Estimates for ideal, clean interfaces

We ran ML-estimated r²SCAN+rVV10 on R-3m YOF(0001) on P-3m1 BaMg$_{2}$Bi$_{2}$(0001) and found that its work of separation is 0.38 J/m².